Estimated by a model fitted to DFT

Q: What does estimated HSE06 give for the La_Ga–H_i complex in zinc blende gallium(III) arsenide (F-43m, No. 216)?
A: The complex binding energy ((La_Ga-H_i)[-] from La_Ga[0] + H_i[-], > 0 is attractive) is 0.29 eV.

Task: estimate the ML-HSE06 result for Cu on Al's site next to interstitial O in alpha-Al2O3 (R-3c).
Answer: complex binding energy ((Cu_Al-O_i)[2-] from Cu_Al[2-] + O_i[0], > 0 is attractive) 0.65 eV

Task: estimate the ML-HSE06 result for the Lu_Mo–Cr_i complex in 2H-molybdenum(IV) sulfide (P63/mmc, No. 194).
Answer: complex binding energy ((Lu_Mo-Cr_i)[0] from Lu_Mo[-] + Cr_i[+], > 0 is attractive) 0.58 eV

Task: estimate the estimated HSE06 result for the Ti_Zr–Fe_i complex in hafnium zirconate (HfZrO4) (Pc, No. 7) (an ordered alloy).
Answer: complex binding energy ((Ti_Zr-Fe_i)[4-] from Ti_Zr[2-] + Fe_i[2-], > 0 is attractive) -0.03 eV

Task: estimate the ML-predicted HSE06 result for the O_C–F_i complex in cubic diamond (carbon).
Answer: complex binding energy ((O_C-F_i)[-] from O_C[0] + F_i[-], > 0 is attractive) 2.18 eV

Q: What does ML-predicted HSE06 give for the In_O–F_i complex in cubic indium sesquioxide?
A: The complex binding energy ((In_O-F_i)[0] from In_O[+] + F_i[-], > 0 is attractive) is 1.3 eV.

Q: What does ML-estimated HSE06 give for the Y_Zr–Li_i complex in monoclinic zirconium oxide (P21/c, No. 14)?
A: The complex binding energy ((Y_Zr-Li_i)[-] from Y_Zr[-] + Li_i[0], > 0 is attractive) is 0.16 eV.

Task: estimate the surrogate HSE06 result for the P_Si–Ta_Si complex in β-trisilicon tetranitride.
Answer: complex binding energy ((P_Si-Ta_Si)[2-] from P_Si[-] + Ta_Si[-], > 0 is attractive) 1.54 eV

Q: What does ML-estimated HSE06 give for the As_O–Na_i complex in quartz (silicon dioxide) (P3221, No. 154)?
A: The complex binding energy (Fermi energy at the valence band edge, > 0 is attractive) is -1.25 eV.

Q: What does estimated HSE06 give for the Mg_In–N_i complex in zinc blende indium(III) phosphide?
A: The complex binding energy (Fermi energy at mid-gap, > 0 is attractive) is 0.74 eV.

Task: estimate the ML-predicted HSE06 result for Mg on Ga's site next to interstitial Ni in β-Ga2O3 (C2/m).
Answer: complex binding energy ((Mg_Ga-Ni_i)[+] from Mg_Ga[-] + Ni_i[2+], > 0 is attractive) 1.19 eV

Q: What does ML-HSE06 give for the Ge_Si–Sc_Si complex in 3C-carborundum?
A: The complex binding energy (neutral pair from neutral constituents, > 0 is attractive) is -0.04 eV.

Q: What does ML-estimated HSE06 give for Sb on Ti's site next to interstitial C in anatase TiO2 (I41/amd)?
A: The complex binding energy ((Sb_Ti-C_i)[+] from Sb_Ti[+] + C_i[0], > 0 is attractive) is 0.19 eV.

Task: estimate the ML-predicted HSE06 result for the I_O–Ta_Sc complex in C-type scandium(III) oxide.
Answer: complex binding energy (Fermi energy at mid-gap, > 0 is attractive) -0.27 eV

Task: estimate the ML-estimated HSE06 result for Ge on Ga's site next to Na on Ga's site in wurtzite GaN (P63mc).
Answer: complex binding energy ((Ge_Ga-Na_Ga)[-] from Ge_Ga[+] + Na_Ga[2-], > 0 is attractive) 1.02 eV

Task: estimate the ML-HSE06 result for the Hf_Al–La_Al complex in wurtzite aluminium nitride.
Answer: complex binding energy ((Hf_Al-La_Al)[0] from Hf_Al[0] + La_Al[0], > 0 is attractive) 0.38 eV

Q: What does ML-estimated HSE06 give for the V_N–Mn_i complex in h-boron nitride (P63/mmc, No. 194)?
A: The complex binding energy (neutral pair from neutral constituents, > 0 is attractive) is 3.79 eV.

Q: What does surrogate HSE06 give for the Ta_Zn–H_i complex in wurtzite zinc(II) oxide (P63mc, No. 186)?
A: The complex binding energy ((Ta_Zn-H_i)[0] from Ta_Zn[+] + H_i[+] + 2 e⁻, > 0 is attractive) is -0.3 eV.

Task: estimate the ML-HSE06 result for the Mg_Ge–P_O complex in hexagonal germanium oxide.
Answer: complex binding energy ((Mg_Ge-P_O)[3-] from Mg_Ge[2-] + P_O[-], > 0 is attractive) -1.16 eV

Task: estimate the ML-HSE06 result for Al on Hf's site next to In on Hf's site in HfO2 (Pca21).
Answer: complex binding energy (neutral pair from neutral constituents, > 0 is attractive) 1.24 eV

Task: estimate the ML-estimated HSE06 result for P on Sn's site next to interstitial H in rutile SnO2 (P42/mnm).
Answer: complex binding energy (neutral pair from neutral constituents, > 0 is attractive) 0.13 eV

Task: estimate the ML-HSE06 result for the As_Ga–V_Ga complex in zinc blende gallium(III) phosphide (F-43m, No. 216).
Answer: complex binding energy ((As_Ga-V_Ga)[3-] from As_Ga[0] + V_Ga[3-], > 0 is attractive) 0.29 eV

Task: estimate the estimated HSE06 result for the Sb_Si–Co_i complex in diamond cubic elemental silicon (Fd-3m, No. 227).
Answer: complex binding energy (neutral pair from neutral constituents, > 0 is attractive) 0.06 eV

Task: estimate the surrogate HSE06 result for Si on S's site next to Ta on W's site in 2H-WS2 (P63/mmc).
Answer: complex binding energy ((Si_S-Ta_W)[2-] from Si_S[-] + Ta_W[-], > 0 is attractive) -0.75 eV

Q: What does surrogate HSE06 give for the C_As–F_As complex in cubic boron monoarsenide?
A: The complex binding energy ((C_As-F_As)[0] from C_As[-] + F_As[+], > 0 is attractive) is 0.86 eV.

Task: estimate the ML-HSE06 result for the B_Si–Mg_Si complex in zinc blende SiGe (F-43m, No. 216) (an ordered alloy).
Answer: complex binding energy ((B_Si-Mg_Si)[2-] from B_Si[-] + Mg_Si[-], > 0 is attractive) -0.09 eV

Q: What does estimated HSE06 give for the Ta_Hf–V_Si complex in hafnon (hafnium orthosilicate)?
A: The complex binding energy ((Ta_Hf-V_Si)[5-] from Ta_Hf[-] + V_Si[4-], > 0 is attractive) is -0.76 eV.